Q: What does ML-r²SCAN give for monoclinic Ba3Co2Ge4 in C2/m, monoclinic?
A: The interband ε2 (1.25 eV) is 17.

Task: estimate the ML-r²SCAN result for monoclinic Zr3Rh2Zn4 in C2/m, monoclinic.
Answer: interband ε2 (1.25 eV) 32